formula & symmetry & theory & interband ε_2 at 1 eV \\
\hline
Pd5Cu2Au & Immm & ML-r2SCAN & 39.6 \\
TiNi6Sn6 & P6/mmm & ML-r2SCAN & 33.6 \\
Sr2Pd3 & Cmce & ML-r2SCAN & 23.6 \\
Zr2CuC & Cmcm & ML-r2SCAN & 28.2 \\
Cu2AgPt5Au4 & I4/mmm & ML-r2SCAN & 35.7 \\
Hf3Zr2Sn2 & C2/m & ML-r2SCAN & 36.0 \\
Ti2GeMn3 & P4/mmm & ML-r2SCAN & 31.5 \\
Y2Cu & Cmcm & ML-r2SCAN & 32.8 \\
La4Ge9Mo3Rh8 & P-62m & ML-r2SCAN & 31.5 \\
AgPd2S4 & Fd-3m & ML-r2SCAN & 9.9 \\
YTa10Zn2AgSn & I4/mmm & ML-r2SCAN & 37.2 \\
MnSc3S6 & R3 & ML-r2SCAN & 4.39 \\
LaRhAu4 & Cmcm & ML-r2SCAN & 36.1 \\
NdInSnRh2 & P-62c & ML-r2SCAN & 29.1 \\
Zr5IrSb3 & P6_3/mcm & ML-r2SCAN & 32.8 \\
GaAcMo & P-3m1 & ML-r²SCAN+rVV10 & 31.1 \\
Sr9Pr6As8P12Ir5 & P312 & ML-r2SCAN & 6.3 \\
BaNb3In2 & Immm & ML-r2SCAN & 27.6 \\
Pm3P2Se & I4/mmm & ML-r2SCAN & 0.511 \\
BaCu8As4 & I4/m & ML-r2SCAN & 12.8 \\
Mg3Ag2TaIn3 & P-62m & ML-r2SCAN & 46.8 \\
SmB2Pd2 & P4/mbm & ML-r2SCAN & 28.8 \\
BaAu2InSn & I-4m2 & ML-r2SCAN & 28.2 \\
Zr3N2 & P4/m & ML-r2SCAN & 32.7 \\